Learned estimates of DFT results for materials that may not exist (not first-principles results):

ML-DFT (r2SCAN) run on TaFe3 (space group Pm-3m), (100) surface finished: E_vac − EF = 4.14 eV
ML-DFT-LDA run on orthorhombic TiAl(2 1 0) slab (space group #62) finished: E_vac − EF = 4.56 eV
ML-DFT (r2SCAN) run on orthorhombic V5SiC2(0 0 1) slab (space group #71) finished: E_vac − EF = 4.61 eV
ML-DFT (r2SCAN) run on cubic TiRu2(1 0 0) slab (space group #227) finished: E_vac − EF = 4.25 eV
ML-DFT (r2SCAN) run on orthorhombic ordered Ag7In0.5Al0.5(0 1 3) slab (space group #38) finished: E_vac − EF = 4.42 eV
ML-r²SCAN+rVV10 run on La6Ge2SbTe3 (space group C2/m), (11-2) surface finished: E_vac − EF = 3.30 eV
ML-r²SCAN+rVV10 run on trigonal Lu2HfN3(0001) slab (space group #164) finished: E_vac − EF = 4.04 eV
ML-DFT (r2SCAN) run on InPd7 (space group P-6m2), (10-11) surface finished: E_vac − EF = 4.77 eV
ML-DFT (r2SCAN) run on La11In3P7Pb7 (space group P4/nmm), (110) surface finished: E_vac − EF = 3.48 eV
ML-DFT (r2SCAN) run on trigonal Rb4Cu14Ni7Ag33(0001) slab (space group #164) finished: E_vac − EF = 2.13 eV
ML-DFT (r2SCAN) run on Pu2PtB2 (space group Immm), (112) surface finished: E_vac − EF = 2.97 eV
ML-DFT (r2SCAN) run on tetragonal SmMnSi(0 0 1) slab (space group #129) finished: E_vac − EF = 2.60 eV
ML-DFT (r2SCAN) run on monoclinic CuNi4Rh4(0 0 1) slab (space group #10) finished: E_vac − EF = 4.75 eV
ML-DFT (r2SCAN) run on monoclinic Zr5MoO6(3 1 -2) slab (space group #12) finished: E_vac − EF = 2.66 eV
ML-r²SCAN+rVV10 run on Cu2GaSnTe4 (space group I-42m), (102) surface finished: E_vac − EF = 4.88 eV
ML-DFT (r2SCAN) run on ZrTiCoIr (space group F-43m), (110) surface finished: E_vac − EF = 4.04 eV